Surrogate-model predictions

estimated r2SCAN predicts that C migration by the interstitial mechanism in Al2O3 [R-3c] (corundum, charge +2) has a migration barrier of 2.98 eV.
ML-estimated r2SCAN gives interstitial P diffusion in germanium (Ge) [Fd-3m, cubic] (diamond-cubic, q = +3) a migration barrier of 1.05 eV.
ML-estimated r2SCAN predicts that interstitial Cr diffusion in ordered In<sub>0.5</sub>Ga<sub>0.5</sub>As [P-4m2, tetragonal] (ordered zinc-blende, q = +3) has a migration barrier of 1.04 eV.
ML-estimated r2SCAN predicts that B migration by the interstitial mechanism in Cu2O [Pn-3m] (cuprite, charge +3) has a migration barrier of 0.89 eV.
estimated HSE06 predicts that Sc migration by the interstitial mechanism in HfSiO4 [I41/amd] (zircon-type, charge +1) has a migration barrier of 0.3 eV.
surrogate r2SCAN gives interstitial Te diffusion in gallium phosphide (GaP) [F-43m, cubic] (zinc-blende, q = 0) a migration barrier of 1.03 eV.
estimated HSE06 gives C migration by the interstitial mechanism in ZnTe [F-43m] (zinc-blende, charge -1) a migration barrier of 0.82 eV.
ML-predicted HSE06 predicts that P migration by the interstitial mechanism in In2O3 [Ia-3] (bixbyite, charge -1) has a migration barrier of 1.77 eV.
ML-r2SCAN predicts that interstitial Ti diffusion in tin monoxide (SnO) [P4/nmm, tetragonal] (tetragonal, q = +3) has a migration barrier of 1 eV.
ML-predicted r2SCAN predicts that O-vacancy-assisted migration of O-site Br in titanium dioxide (TiO<sub>2</sub>) [P4<sub>2</sub>/mnm, tetragonal] (rutile, q = +3) has a migration barrier of 1.81 eV.
ML-predicted r2SCAN predicts that interstitial F diffusion in aluminum arsenide (AlAs) [F-43m, cubic] (zinc-blende, q = +1) has a migration barrier of 1.55 eV.
estimated r2SCAN predicts that Cu migration by the interstitial mechanism in Y2O3 [Ia-3] (bixbyite, charge +2) has a migration barrier of 0.89 eV.
ML-estimated r2SCAN gives interstitial Pd diffusion in beryllium oxide (BeO) [P6<sub>3</sub>mc, hexagonal] (wurtzite, q = 0) a migration barrier of 0.57 eV.
ML-estimated r2SCAN predicts that As-vacancy-assisted migration of As-site F in gallium arsenide (GaAs) [F-43m, cubic] (zinc-blende, q = +3) has a migration barrier of 2.22 eV.
estimated r2SCAN gives interstitial vanadium diffusion in zirconia (ZrO<sub>2</sub>) [P2<sub>1</sub>/c, monoclinic] (monoclinic, q = +5) a migration barrier of 2.01 eV.
ML-r2SCAN gives interstitial Si diffusion in carbon (C) [Fd-3m, cubic] (diamond-cubic, q = +2) a migration barrier of 2.72 eV.